Estimated by a model fitted to DFT

| compound | symmetry | system | functional | remark | result |
|---|---|---|---|---|---|
| Al | - | As on the Al site paired with a Al vacancy, fcc | estimated r2SCAN | - | migration barrier 0.87 eV |
| wurtzite AlN | - | La_Al-Co_i complex | surrogate HSE06 | - | neutral binding energy 0.45 eV |
| SnO | P4/nmm | interstitial Pd diffusion, tetragonal, charge 0 | ML-r2SCAN | - | migration barrier 0.7 eV |
| rhombohedral LaAlO3 | R-3c | In on La's site next to a vacancy of Al | estimated HSE06 | - | complex binding energy with E_F at the conduction band's bottom 0.23 eV |
| germanium | - | B on the Ge sublattice and Sb at a site normally held by Ge on neighbouring sites | surrogate HSE06 | - | binding energy of the 0 complex 0.34 eV |
| monoclinic HfO2 | - | substitutional Si on the Hf site next to a single Fe atom replacing Hf | surrogate HSE06 | shallow levels aren't counted | transition level below conduction band (+1/0) 4.87 eV |
| alpha-Al2O3 | R-3c | beryllium on the aluminum site next to titanium substituting for aluminum | surrogate HSE06 | - | fixed-charge binding energy for Be_Al(-1) + Ti_Al(+1) → Be_Al–Ti_Al(0) 0.77 eV |
| silicon | - | nearest-neighbor pair of a Mn_i interstitial and antimony on the silicon site | ML-predicted HSE06 | - | binding energy of the neutral pair 0.2 eV |
| wurtzite BeO | - | nearest-neighbor pair of a F_i interstitial and a C interstitial | surrogate HSE06 | shallow levels aren't counted | transition level above valence band (0/-1) 5.03 eV |
| TiO2 | P42/mnm | vanadium migration by the interstitial mechanism, rutile, charge +2 | ML-predicted r2SCAN | - | migration barrier 1.58 eV |
| bulk hexagonal BN | - | Y on B's site next to interstitial Cu | surrogate HSE06 | - | energy lowering upon pairing, Y_B(0) + Cu_i(-1) → Y_B–Cu_i(-1) 1.5 eV |
| CdTe | - | Ge interstitial with charge +2, zinc-blende | estimated HSE06 | - | activation energy for migration 0.85 eV |